# ML estimates for real and hypothetical materials

Within ML-DFT-r2SCAN, a dilute Ga dopant in β-cobalt is found to have an impurity solution energy relative to its pure element of -0.5 eV.
Within ML-RPBE, Ti₄NbGa₃(213) surface in I4/mcm, No. 140 is found to have a RPBE ΔE_ads(*N) of -2.7 eV.
Within ML-r2SCAN+rVV10, C₉H₃Cl₃I₄O₅ in P2₁, No. 4 is found to have a formation energy per atom of -0.3 eV/atom.
A neutral H vacancy in HgSO4·3H2O in Cc (H-rich) was studied in ML-r2SCAN+rVV10, where its defect formation energy equals 2.6 eV.